Estimates, from a fitted model

Columns: ML-estimated temperature of fusion [kelvins]; ML-estimated thermal conductivity κ [W/(m K)]; ML-estimated Youngs modulus [gigapascals]
InPrNi = 1324, 9.6, 77
CaCd3Bi2As = 834, 0.80, 46.8
FeAs2Tb6 = 1629, 1.48, 93
CrAgAs2S6 = 921, 1.09, 41.7
Cs3PrI6 = 950, 0.410, 12.9
ZnTl2SnTe4 = 948, 0.51, 31.2
Ca2As = 1824, 2.51, 76
Rb3EuI6 = 839, 0.74, 13.2
Nd2Zn = 1043, 8.4, 50
NiB2 [P6/mmm, no. 191] = 1714, 49.1, 287
LiAu (lithium auride) = 1096, 90, 60
Nd26Ru8Pb9 [P4/mbm, no. 127] = 1247, 1.48, 65
CaB4O7 (calcium tetraborate) = 1392, 12.0, 279
Al3Zn2 = 786, 85, 96
Ta2PdSe7 = 1395, 4.39, 51
GeRh2S = 1346, 7.8, 164
SbAg = 691, 21.8, 43.5
BRu2 = 1935, 18.9, 322
CeMg2 = 1048, 12.1, 47.8
V2SiO7 = 990, 4.30, 94
RbCoBr3 = 777, 0.86, 19.5
NdMn2 = 1268, 3.52, 69
Yb2Si17 = 1284, 16.6, 138
ZrPd2 [Fd-3m, no. 227] = 1802, 13.7, 117